Estimated by a model fitted to DFT

Crystal, Functional, Remark, W_sep [J/m2]
Fd-3m LaPt2(111) on P-3m1 Li2CeP2(0001), ML-predicted r2SCAN+rVV10, this method failed a lab check: work of separation, 1.83
P42/mnm MoO2(101) on Fm-3m CaO(100), ML-predicted r2SCAN+rVV10, this method failed a lab check: work of separation, 1.14
Pm-3m Ni3Ge(111) on R-3c Al2O3(0001), ML-predicted r2SCAN+rVV10, this method failed a lab check: work of separation, 1.15
P-62m TaN(10-10) on Pnma NiSi(011), ML-predicted r2SCAN+rVV10, -, 3.92
P63/mmc Co(10-10) on Pnnm Zr2Se(110), ML-predicted r2SCAN+rVV10, -, 3.82
R-3m NaHoS2(10-14) on Pm-3m BaSnO3(100), ML-predicted r2SCAN+rVV10, -, 1.88
Pm-3m YbHg(111) on P42/mnm CoGa3(111), ML-predicted r2SCAN+rVV10, -, 2.21
I4/mmm NbGa3(112) on Im-3m Li(110), ML-predicted r2SCAN+rVV10, -, 1.92